Estimates, from a fitted model

# ML-estimated energy gap [electron volts]; ML-estimated static permittivity; ML-estimated thermal conductivity k [W/(m K)]; ML-estimated electronic dielectric constant; ML-estimated bulk modulus [GPa]
Y2Hf0.92Ge0.08S5 is 1.74 21.8 1.56 7.8 89
FeAlLa2O6 is 2.40 27.6 4.72 4.8 183
Lu0.3Er0.7In3S6 is 1.45 20.2 1.15 7.2 73
PbS0.96Te0.04 is 0.44 232 1.56 18 52
Lu0.87Tm0.13VO4 is 3.72 10.7 6.6 4.0 144
Zn0.94Mg0.06SnSb2 is 0.39 17.3 2.84 16 51
CoMgLi2GeSe5 is 1.76 9.0 1.80 5.4 41.1
InGaSe3 is 2.12 11.1 1.05 6.5 36.4